These calculated values have been blurred a little, so none is exact

bixbyite Y2O3, N on O's site next to a vacancy of O by approximate HSE06 => (+4/+2) level measured from the valence band maximum 1.56 eV
alpha-Al2O3 [R-3c], Si on Al's site next to a vacancy of Al by approximate HSE06 (remark: Si_Al–v_Al(-4) may not be converged; Si_Al–v_Al can rearrange into a lower defect) => transition level above valence band (-2/-4) 7.66 eV
β-Si3N4, complex of P replacing a Si atom and Ti on the Si site by approximate HSE06 (remark: some electrons of P_Si–Ti_Si(-3) may be the host's own; some electrons of P_Si–Ti_Si(-4) may be the host's own; P_Si–Ti_Si(-4) may not be converged) => -3/-4 level, VBM-referenced 5.34 eV
HfZrO4 [Pc], nearest-neighbor pair of substitutional titanium on the hafnium sublattice and a Ga_Hf substitution, an ordered alloy by approximate HSE06 => energy of the -2/-3 transition above the valence band top 5.26 eV
polar orthorhombic HfO2, C on O's site next to Sr on Hf's site by approximate HSE06 => ε(-2/-3) above the valence band maximum 3.97 eV
beta-Ga2O3, nearest-neighbor pair of N at an O site and substitutional F on the O sublattice by approximate HSE06 => location of ε(+1/0) above the valence band edge 1.84 eV
monoclinic ZrO2, nearest-neighbour pair of Ta substituting for Zr and the Al-on-Zr substitution by approximate HSE06 (remark: at or just beyond a band edge in HSE06) => transition level above valence band (-1/-2) 5.4 eV
4H-SiC, complex of a F atom occupying a C lattice site and a vanadium atom occupying a Si lattice site by approximate hybrid DFT (HSE06) => (2+/3+) thermodynamic transition level above the valence band edge -0.1 eV
diamond cubic Si [Fd-3m], Al in place of one Si atom paired with a Ni interstitial by approximate HSE06 (remark: at or just beyond a band edge in HSE06) => +1/0 ionization level above the VBM 0.03 eV
In0.5Ga0.5As, with In and Ga in alternate (001) planes (the real alloy is mostly random), Sn on In's site next to a vacancy of In by approximate HSE06 (remark: Sn_In–v_In can rearrange into a lower defect; at or just beyond a band edge in HSE06) => thermodynamic +1/0 level above the valence band 0.01 eV
InGaZnO4 [P2/m], W at a site normally held by In adjacent to the Zn monovacancy, an ordered alloy by approximate HSE06 => ε(+1/0) − E_V 2.44 eV
zinc-blende GaAs, complex of As replacing a Ga atom and O at an As site by approximate HSE06 (remark: at or just beyond a band edge in HSE06) => ε(-1/-3) above the valence band maximum 1.32 eV
α-quartz SiO2, N_O-V_O complex by approximate HSE06 (remark: N_O–v_O(+1) has rearranged away from the named sites; N_O–v_O(0) has rearranged away from the named sites) => +1/0 thermodynamic level (from VBM) 4.27 eV